In place of calculations or measurements, all entries below give a machine-learned model's estimate of what the named method would yield. Some random noise has been added.

For a system consisting of a vacancy with three Mg and one In on neighbouring lattice sites in Ge (Fd-3m), the estimated HSE06 cluster binding energy (isolated neutral vacancy and dopants minus the neutral cluster) is 4.2 eV.
The entry for the Al_i defect at the buried interface of amorphous Tb2O3-covered Si(001) (remark: an idealized interface; a learned potential made the glass) records the estimated r2SCAN interface segregation energy as -4.22 eV.
The estimated HSE06 prediction for the binding energy (cost of moving the two defects far apart, all species neutral) of a pair of adjacent defects in SiGe, ordered as zinc blende (the real alloy is random) comprising the Sr-on-Ge substitution and substitutional Ca on the Si site is 2.3 eV.
We consider the Ni_i defect as a nearest neighbour of a single Ta atom replacing Ge in GeO2 (P42/mnm), for which the estimated HSE06 defect binding energy (pair and separate parts all uncharged, positive means bound) is 0.4 eV.
We consider the Pb(001)/TaSi2(10-11) (C40 structure) interface after the addition of 1.56 ML of B (remark: this method has passed no lab check, and failed one on pairs that react), for which the estimated r2SCAN+rVV10 film-substrate work of separation (including relaxation, with the impurity remaining on the surface where it is more stable) is about 1.0 J/m².
Estimated HSE06 pair binding energy (neutral charge states, negative if unbound) for a complex of a single Fe interstitial and one Al atom in place of a host Ga atom at nearest-neighbour separation in GaN (P63mc): 1.1 eV.
For the pair binding strength (energy by which the neutral pair lies below its separate neutral constituents) for the nearest-neighbour configuration of one H atom in place of a host Se atom and Cu occupying one Mo site in monolayer MoSe2, the estimated HSE06 value is 1.4 eV.
Q: What is the estimated HSE06 binding energy (neutral pair relative to its separate neutral parts, positive if bound) for the Sb-on-O substitution and H at a site normally held by O side by side in Y2O3 (Ia-3)? A: 0.5 eV.
For the binding energy (drop in energy from two distant neutral defects to one neutral pair) of the first-neighbour pair formed by Al occupying one Si site and Al substituting for Si in silicon, estimated HSE06 yields -0.2 eV.
The work of adhesion (energy per area to part the interface into relaxed surfaces, leaving the impurity where the energy is lower) for TiN(110) (rock salt structure) coated with Co(0001), with P at a coverage of 1/4 ML at the boundary (remark: this method has passed no lab check, and failed one on pairs that react), according to estimated r2SCAN+rVV10, is 2.58 J/m².
For the nearest-neighbour pair of substitutional Ni on the B site and Ni substituting for B in bulk hexagonal BN (remark: all defects neutral), we find the estimated HSE06 defect-defect binding energy to be 1.8 eV.
The estimated r2SCAN interface segregation energy (lowest-energy interface site minus semiconductor bulk site) for an interface between Pt3Si (cementite type) and SiGe(110) containing Sc at an interstitial site (remark: an idealized interface) is -2.9 eV.
If you need the neutral binding energy (referenced to the two isolated neutral defects, positive if pairing is favoured) for zinc-blende ZnTe containing a vacant Zn site and substitutional Sr on the Zn site as nearest neighbours, estimated HSE06 gives about 0.62 eV.
The entry for ZrGe2 on Si(001) with the Pd_i defect at the interface (remark: an idealized interface) records the estimated r2SCAN minimum segregation energy (interface minus semiconductor interior, at the most favourable site) as -1.5 eV.
At the estimated r2SCAN level, the interfacial dopant segregation energy for Sb on a host lattice site at the interface between TaCr2 and Si(111) (remark: an idealized interface) is about -1.03 eV.
This section concerns an extra Sc atom between lattice sites where ZrVSi meets SiGe(001) (remark: an idealized interface), whose best-site segregation energy in estimated r2SCAN is -1.4 eV.
For reference, the estimated HSE06 stepwise interstitial binding energy for one S atom in an interstitial position added to a monovacancy with two Ga substituted in its first shell in silicon (remark: all defects neutral) is about 5.7 eV.
